Machine-learning estimates, not calculations

{"formula": "LaAlO3", "sg": "R-3c", "case": "Sb migration by the interstitial mechanism, rhombohedral, charge +3", "xc": "ML-estimated HSE06", "migration barrier [eV]": 1.78}
{"formula": "AlAs", "sg": "F-43m", "case": "W interstitial [+1], zinc-blende", "xc": "surrogate r2SCAN", "migration energy [eV]": 1.19}
{"formula": "SnO", "sg": "P4/nmm", "case": "0 state of Be(i), tetragonal", "xc": "estimated r2SCAN", "activation energy for migration [eV]": 0.86}
{"formula": "SiC", "case": "Sn substituting Si and migrating via a Si vacancy in the +1 charge state, 4H", "xc": "surrogate r2SCAN", "migration energy [eV]": 6.4}